These calculated values have been blurred a little, so none is exact.

Method: approximate r2SCAN+rVV10 with HSE06 band edges; property: barrier height for electrons going from the bottom layer to the top layer; structure: WSeS/WS2 bilayer; value: 0.2 eV.
Next is ZrSSe/W0.5Mo0.5Se2 bilayer, where approximate r2SCAN+rVV10 with HSE06 band edges puts the barrier height for electrons going from the bottom layer to the top layer at -1.2 eV.
For MgCl2/SnS2 bilayer, the barrier height for electrons going from the bottom layer to the top layer expected from approximate r2SCAN+rVV10 with HSE06 band edges is about 3.10 eV.
The barrier height for electrons going from the bottom layer to the top layer obtained with approximate r2SCAN+rVV10 with HSE06 band edges for MgAl2Se4/WSi2N4 bilayer is -0.46 eV.
As for Sb2Te3/SnS2 bilayer (remark: unreliable, as it has next to no gap), the barrier height for electrons going from the bottom layer to the top layer with approximate r2SCAN+rVV10 with HSE06 band edges comes out at 0.3 eV.
At the approximate r2SCAN+rVV10 with HSE06 band edges level, the barrier height for electrons going from the bottom layer to the top layer for LaOBr/PbI2 bilayer is 2.0 eV.
Approximate r2SCAN+rVV10 with HSE06 band edges | BN/MoSi2N4 bilayer | barrier height for electrons going from the bottom layer to the top layer | about 2.33 eV
